Estimates, from a fitted model

# ML-estimated ΔH_f [eV/atom]; ML-estimated Young modulus [gigapascals]
V6ScGe6 (P6/mmm) | -0.45 257
phosphorus mononitride | -0.02 138
CrPt5 | -0.14 242
Ba2Hf5N8 | -1.72 207
Sc0.79Ir2In1.21 | -0.62 195
CeHgO3 | -2.37 107
Ta3In2 | -0.06 175
Na2WO3 | -2.07 141
strontium nitride | -0.70 69
Ba3La2Mo2O11S | -2.95 92
Nd6InN3Cl12 | -2.31 58
K2H2CO4 | -1.66 28.9
Y0.02Bi8.98S6O7.5 | -0.91 81
Sr7H12Br2 | -0.94 62
LiCd2 | -0.20 49.5
NaAl0.01In0.99O2 | -1.94 150
TaBi (P6_3/mmc) | 0.04 112
Sm2Mn8Ge16C | -0.26 163
SrF3 | -3.23 68
ScCd12 | -0.09 69
Be(AuTe)2 | -0.16 49.8
Sn4In2Se7 | -0.48 45.6
K3PrF6 | -3.53 41.2
indium(III) chloride (C2/m) | -1.41 19.7